Estimates, from a fitted model

For each compound: ML-estimated maximum zone-centre phonon frequency [cm-1]; ML-estimated Debye temperature Θ_D [K]; ML-estimated formation enthalpy [eV per atom]
YBi$_{1.94}$Mo$_{0.06}$IO$_4$ 553, 264, -2.0
Au$_3$BiC$_{15}$N$_9$F$_{15}$ 2156, 161, -0.55
GeTa$_{1.2}$V$_{2.8}$S$_8$ 451, 339, -1.0
Mn$_{0.1}$Cd$_2$Re$_{1.9}$O$_7$ 736, 404, -1.6
Fe$_4$O$_3$ 551, 409, -1.2
Cs$_2$NaY$_{0.99}$Pb$_{0.01}$Br$_6$ 201, 149, -2.2
La$_2$Mo$_2$O$_9$ (LAMOX) 891, 341, -2.8
LuSBr 304, 182, -2.2
NdFeAsS 321, 305, -1.3
CsBrCl6 416, 127, -0.69
Ga$_2$Rb$_2$Sb$_2$O$_7$ 802, 248, -1.9
SCl2Se 490, 141, -0.28
Rb$_2$Sb$_2$PdPb$_2$F$_{20}$ 671, 191, -2.3
PtSrP 341, 259, -1.2
Mn$_2$V$_{0.19}$P$_{1.81}$O$_7$ 1164, 517, -2.4
Fe$_2$TbO$_5$ 738, 496, -2.4
Sr$_2$Ru$_{0.39}$Fe$_{0.61}$O$_4$ 686, 425, -2.5
Ca$_{2.48}$Sn$_{0.4}$Zn$_{0.09}$Mn$_{0.03}$Al$_2$Si$_3$O$_{12}$ (space group #230) 1042, 726, -3.3
MgSr$_2$TeO$_6$ (space group #225) 797, 512, -2.7
V$_2$LuYS$_8$ 470, 268, -1.4
K$_{0.8}$Rb$_{0.2}$F 221, 303, -2.9
HfEuGeO$_5$ 824, 372, -3.1
Cd$_{0.16}$Hg$_{0.84}$Se 188, 152, -0.29
NiH2W2Se4S2 1320, 225, -0.43
Ti$_{0.6}$O$_{0.4}$ 525, 608, -2.3
FeCl$_3$O$_9$ 1169, 266, -0.30
InCu 211, 253, -0.07
YbNaTe$_2$ 147, 167, -1.4
Zr$_2$CuMg 274, 301, -0.10
Na2PtBr4 246, 147, -1.2
SnIn$_2$MnO$_6$ 642, 417, -1.9
Er$_3$Ba$_6$SbSeCl$_{22}$ 287, 194, -2.5